Task: estimate the ML model of the study of a defect (r2SCAN+rVV10, against HSE06's band edges) result for Ni_i in Nd3AgGeSe7 (P6_3, hexagonal) (remark: further charges may be stable).
Answer: defect formation energy at mid-gap under the most favorable growth conditions 1.47 eV

Task: estimate the ML-DFT-r2SCAN result for MgZr3Ir4 (I4/m).
Answer: bare plasma frequency ω_pl 4.34 eV

Q: What does ML-DFT-r2SCAN give for Ca4Zn2In (R-3m)?
A: The bare plasma frequency ω_pl is 3.21 eV.

Q: What does ML-DFT-HSE06 give for Y6Te5Ga (P-62m, hexagonal)?
A: The estimated band-gap energy is 0.00 eV.

Q: What does ML-DFT-r2SCAN give for Ni4AlAs3 (P-6m2)?
A: The formation energy from the elements is -0.33 eV/atom.

Task: estimate the ML-r2SCAN+rVV10 result for a-Ta2O5-P2O5-Al2O3 (molar ratio 79:12:9) (remark: a learned potential made the glass).
Answer: Young's modulus 84 GPa

Q: What does ML-r2SCAN+rVV10 with HSE06 band edges give for Pm-3n Mo3Ge(110) on P6/mmm Li3N(10-10) (remark: this method failed a lab check)?
A: The n-type barrier height is 0.02 eV.

Q: What does ML-DFT-HSE06 give for N on Te's site in HgZnTe2 (P3m1) (remark: further charges may be stable)?
A: The acceptor ionization energy (0/1−) is 0.04 eV.

Task: estimate the ML-r2SCAN+rVV10 result for amorphous Si48B40Ge12 oxide (remark: a learned potential made the glass).
Answer: formation energy relative to the pure elements -2.65 eV/atom

Task: estimate the ML-DFT-r2SCAN result for the strontium–magnesium anti-site defect pair in Sr2MgN2 (I4/m, tetragonal) (charge: 0).
Answer: defect formation energy E_form of a closely spaced antisite pair 2.09 eV

Task: estimate the ML-r2SCAN+rVV10 result for I4_1/amd YSi2(001)/Amm2 KNbO3(100), fit 2 (remark: this method failed a lab check).
Answer: work of separation per unit area 0.66 J/m²

Task: estimate the ML-HSE06+SOC result for the In0.375Al0.1875Ga0.4375As–AlSb0.125As0.875 heterointerface, (110) orientation, at the in-plane lattice constant of InP (remark: this method failed a lab check).
Answer: band offset CBM(AlAs0.875Sb0.125) − CBM(In0.375Al0.1875Ga0.4375As) 0.58 eV

Task: estimate the ML-r2SCAN+rVV10 with HSE06 band edges result for Ir(111) on TiO2-ended SrTiO3(001) (cubic perovskite structure).
Answer: n-type barrier height 0.64 eV

Task: estimate the ML-r2SCAN+U result for TiCuAsPO8 (Pnnm, orthorhombic).
Answer: shear modulus μ 54 GPa

Q: What does ML-r2SCAN and r2SCAN+rVV10 give for FrLiCdSe2 (I-4m2, tetragonal)?
A: The high-frequency dielectric constant is 4.87.

Q: What does ML-HSE06+SOC give for the In0.3125Ga0.6875As0.6875P0.3125–InP heterointerface, (110) orientation, at the in-plane lattice constant of GaAs (remark: this method failed a lab check)?
A: The band offset CBM(InP) − CBM(In0.3125Ga0.6875As0.6875P0.3125) is -0.05 eV.

Q: What does ML-r2SCAN+rVV10 with HSE06 band edges give for Fm-3m GeTe(100) on F-43m ZnTe(110)?
A: The band offset VBM(GeTe) − VBM(ZnTe) is 0.76 eV.

Task: estimate the ML-DFT-r2SCAN result for Zr6W2Y (P-62m, hexagonal).
Answer: estimated band-gap energy 0.00 eV

Task: estimate the ML-DFT-r2SCAN result for a crystalline PtTl electrode on a-HfSiO4, with 4.5 O/nm² at the interface (remark: a learned potential made the glass).
Answer: ideal work of separation with unrelaxed surfaces 1.30 J/m²

Task: estimate the ML-r2SCAN+rVV10 with HSE06 band edges result for Ag(001) on Sr-ended SrSnO3(010) (orthorhombic perovskite structure).
Answer: n-type barrier height 0.87 eV

Task: estimate the ML-DFT-r2SCAN result for RbSiNH4F14 (I-4, tetragonal).
Answer: high-frequency dielectric constant ε_∞ (r2SCAN) 1.86

Q: What does ML-r2SCAN+rVV10 with HSE06 band edges give for Fm-3m Rb2TeCl6(100) on top of Pmc2_1 ScAlN2(010) [wurtzite (10-10)]?
A: The band offset VBM(Rb2TeCl6) − VBM(ScAlN2) is -1.63 eV.

Task: estimate the ML-r2SCAN+rVV10 result for CaU2BiIr2O14 (P21/m).
Answer: estimated band-gap energy 0.00 eV

Q: What does ML-r2SCAN+rVV10 give for YCrSeS(118) surface (I4/mmm, tetragonal)?
A: The surface formation energy is 0.77 J/m².

Task: estimate the ML-r2SCAN+rVV10 with HSE06 band edges result for the NiAl(110)–monolayer GaTe interface (remark: this method failed a lab check).
Answer: n-type barrier height 0.57 eV

Q: What does ML-r2SCAN with hybrid band edges give for an a-Hf0.7Ta0.3O1.31N0.56/4H-SiC gate stack (remark: a learned potential made the glass; this method failed a lab check)?
A: The electron tunneling barrier is -0.11 eV.

Q: What does ML-DFT-r2SCAN give for ZnSO4 (P21/c)?
A: The static dielectric constant ε_0 is 8.5.

Q: What does ML-DFT-r2SCAN give for VTaGe4 (Pmmn, orthorhombic)?
A: The estimated band-gap energy is 0.00 eV.

Task: estimate the ML-DFT-r2SCAN result for SiO2/HfO2 (amorphous, oxide dipole layer with Be/Ti = 50/50) (remark: a learned potential made the glass; this method failed a lab check; the HfO2 is largely crystalline).
Answer: V_t shift 0.030 V

Q: What does ML-r2SCAN+rVV10 give for KIn3S5 (C2/m, monoclinic) (at 300 K)?
A: The isotope-pure lattice thermal conductivity (LTC) is 0.83 W/m·K.

Task: estimate the ML-DFT-r2SCAN result for CsLaF4(101) surface (Pnma, orthorhombic) (from the bulk band edges).
Answer: valence band maximum below the vacuum level 7.55 eV

Task: estimate the ML-DFT-r2SCAN result for Fe2Pt3Sn (Pmm2, orthorhombic).
Answer: bare plasma frequency ω_pl 5.19 eV